ML-r²SCAN predicts that Cd-doped Pd at 600 K has a free energy of segregation to grain boundaries of -0.15 eV.
ML-HSE gives HgMnO3 [P-1] an estimated band gap of 2.50 eV.
ML-r²SCAN with hybrid band edges gives the interface between a-Al0.8Y0.2O1.29N0.14 and Si (remark: a learned potential made the glass; this method failed a lab check) an electron barrier of 1.51 eV.
ML-HSE gives a (0001)-oriented N2O12Si6Sr3 surface [P-3] (from the bulk band edges) an ionization potential of 5.26 eV.
ML-HSE gives amorphous Si87Sr8Sc5 oxide (remark: a learned potential made the glass) an estimated gap with tail states of 5.75 eV.
ML-r²SCAN+U predicts that V6Cr3NiP6O30 [P1] (remark: without LO-TO splitting) has a top optical phonon of 1130 cm⁻¹.
ML-r²SCAN gives LaNiSn2Zn [P4/nmm] a shear modulus of 39.4 GPa.
ML-r²SCAN+rVV10 gives Zn4As2Se [P-4] an energy of formation of -0.35 eV per atom.
ML-r²SCAN gives AgO6PoRa2 [I4/mmm] an estimated band gap of 0.00 eV.
ML-r²SCAN predicts that a Pd2Ge/diamond(100) Schottky contact has an interface energy of 4.74 J/m².
ML-r²SCAN+U predicts that Pt2La2TaHfV2O12 [Pc] has a shear modulus of 74 GPa.
ML-r²SCAN predicts that Ag2CaLi4S6U [Cmc21] has a mean electron mass of 11.2 electron masses.
ML-HSE06 + SOC predicts that the InAs/In0.875Al0.125P interface on a (001) GaSb substrate (remark: this method failed a lab check) has a hole barrier from the first layer into the second of 0.24 eV.
ML-r²SCAN predicts that ScW on a-Al2O3 (remark: a learned potential made the glass; this method failed a lab check) has an effective work function of 3.43 eV.
ML-HSE gives a (110)-oriented O4PtTi surface [I41md] (from the bulk band edges) an ionization potential of 8.13 eV.
ML-r²SCAN gives Ca2InNSbTi8 [Imma] a plasma energy in r2SCAN of 1.63 eV.
ML-r²SCAN and HSE06 predicts that BaFrS4Ta [P21/m] has a static permittivity of 8.8.
an ML model of a learned potential gives amorphous As64Ta36 oxynitride with 20% N a density of 5.25 g/cm³.
ML-r²SCAN+rVV10 with HSE06 band edges predicts that a La(001)/SrF2(111) stack has an electron barrier of 1.57 eV.
ML-r²SCAN+rVV10 gives Cmcm CaAg(010) on Fd-3m Ge(110) (remark: this method failed a lab check) a work of separation of 1.81 J/m².
ML-r²SCAN predicts that B10CoTh2 [Pbam] has an estimated band gap of 0.00 eV.
ML-r²SCAN+rVV10 predicts that tetragonal BaTiO3(100) on top of tetragonal BaS3(101), fit 2 (remark: this method failed a lab check) has a work of separation of 0.81 J/m².
ML-r²SCAN+rVV10 gives a Zn(0001)/YF3(010) stack (remark: this method failed a lab check) a work of separation of 0.29 J/m².
ML-r²SCAN, quasi-harmonic to first order predicts that GaO6Y3 [Cmc21] has a mean linear thermal expansion at 300 K by r2SCAN of 8.4 10⁻⁶/K.